compound & space group & case & method & remark & result \\
\hline
orthorhombic ordered Hf0.5Zr0.5O2 & Pmma, orthorhombic & neutral O-site vacancy (V_O), O-rich & ML-r2SCAN & - & formation energy E_f 6.56 eV \\
orthorhombic ordered Ba0.75Sr0.25CoSb & Amm2, orthorhombic & - & ML-r2SCAN & - & ΔHf -0.56 eV/atom \\
K3H5Ru2C2N12O6 & P-1 & - & ML-r²SCAN+rVV10 & - & bulk modulus B 31.7 GPa \\
monoclinic Th2BiCsO6 & P2_1/m, monoclinic & Ba atom occupying a Bi lattice site (Ba_Bi) & an ML model of the study of a defect (r²SCAN, against HSE06's band edges) & further charges may be stable & defect formation enthalpy at mid-gap EF under the growth conditions most favourable to the defect 0.52 eV \\
a-HfO2–B2O3–ZrO2 (67.5 mol% HfO2, 20.5 mol% B2O3, 12 mol% ZrO2) & - & - & ML-r²SCAN+rVV10 & a learned potential made the glass & per-atom formation energy -3.37 eV/atom \\
NiCr2S7 & Cmcm & - & ML-r²SCAN+U+rVV10 & - & predicted E_gap 0.00 eV \\
hexagonal MoPa3AsC4 & P-6m2, hexagonal & pair of As_Pa and Pa_As antisite defects, charge: 0 & ML-r2SCAN & - & defect formation energy E_form of a closely spaced antisite pair 6.50 eV \\
a-Ge71Sb29 (at.%) & - & - & ML-r2SCAN & a learned potential made the glass & ε(0) 28.0 \\
amorphous As73Ti19Ta8 oxynitride with 6% N & - & - & ML-r2SCAN & a learned potential made the glass & ΔE_form -2.07 eV/atom \\
rhombohedral ordered In1.5Ga0.5O3 & R-3, rhombohedral & Zn atom occupying an In lattice site (Zn_In), in the growth that favours it most & ML-r²SCAN with HSE06 band edges & further charges may be stable & formation energy for EF in the middle of the band gap 1.83 eV \\
Li9Co3Te4H12Ru2 & P1 & - & ML-HSE06 & - & electronic dielectric constant 6.87 \\
orthorhombic PbCO3 & Pnma, orthorhombic & Li atom occupying a Pb lattice site (Li_Pb), in the growth that favours it most & ML-r²SCAN with HSE06 band edges & further charges may be stable & formation energy for EF in the middle of the band gap 0.37 eV \\
SiO2/HfO2 (amorphous, oxide dipole layer with Po/Nb = 75/25) & - & - & ML-r2SCAN & a learned potential made the glass; this method failed a lab check; the HfO2 is largely crystalline & threshold voltage shift -0.855 V \\
(1 0 0)-oriented monoclinic Sc3LaAs2 surface & C2/m, monoclinic & - & ML-r2SCAN & - & work function Φ 3.05 eV \\
a-As50Se14S36 (at.%) & - & - & ML-r²SCAN+rVV10 & a learned potential made the glass & mass per unit volume 3.68 g/cm³ \\
SrCe2In3O9 & P-3m1 & - & ML-r²SCAN+U & - & bulk modulus B 156 GPa \\